Machine-learning estimates, not calculations

BiTi8O7(010) grown on ZrPtGe(100)
functional: ML-predicted r2SCAN+rVV10
work of separation: 2.54 J m-2

Be(10-11) grown on Pd3Sn(110)
functional: ML-predicted r2SCAN+rVV10
work of separation: 3.79 J m-2

HfN(100) grown on V3Ge(110)
functional: ML-predicted r2SCAN+rVV10
work of separation: 4.4 J m-2

Pnma CaSnO3(100) on F-43m LiZnP(110)
functional: ML-predicted r2SCAN+rVV10
work of separation: 1.52 J m-2